# Neural-network predictions for materials that may not exist (not simulated directly)

ML-r²SCAN+rVV10 run on Ru (0001)/Y-ended YB₂ (0001) stack (remark: this method failed a lab check) finished: work of separation = 3.97 J/m²
ML-r²SCAN+rVV10 run on Mo(110) on ReO3(110) (rhenium trioxide structure) (remark: this method failed a lab check) finished: work of separation = 2.85 J/m²
ML-r²SCAN+rVV10 run on Al₃Sc (111)/TaN-ended ε-TaN-type TaN (0001) stack (remark: this method failed a lab check) finished: work of separation = 2.71 J/m²
ML-r²SCAN+rVV10 run on AgMg(110) on SrO(110) (rock salt structure) (remark: this method failed a lab check) finished: work of separation = 1.36 J/m²
ML-r²SCAN+rVV10 run on Cr(110) on OsO2(101) (rutile structure) (remark: this method failed a lab check) finished: work of separation = 4.10 J/m²
ML-r²SCAN+rVV10 run on Ce (001)/La₂SiO₅ (1̄01) stack (remark: this method failed a lab check) finished: work of separation = 1.31 J/m²
ML-r²SCAN+rVV10 run on Ta (110)/SnO2-ended BaSnO₃ (001) stack (remark: this method failed a lab check) finished: work of separation = 3.38 J/m²
ML-r²SCAN+rVV10 run on Rh (111)/4H-type SiC (112̄0) stack (remark: this method failed a lab check) finished: work of separation = 3.68 J/m²
ML-r²SCAN+rVV10 run on Ag (001)/CeO₂ (111) stack (remark: this method failed a lab check) finished: work of separation = 0.93 J/m²
ML-r²SCAN+rVV10 run on Pb (111)/Ta-ended tungsten carbide-type TaN (101̄1) stack (remark: this method failed a lab check) finished: work of separation = 2.32 J/m²
ML-r²SCAN+rVV10 run on Os (0001)/TeO₂ (100) stack (remark: this method failed a lab check) finished: work of separation = 1.31 J/m²
ML-r²SCAN+rVV10 run on AgMg (110)/α-silicon nitride-type Si₃N₄ (101̄0) stack (remark: this method failed a lab check) finished: work of separation = 2.07 J/m²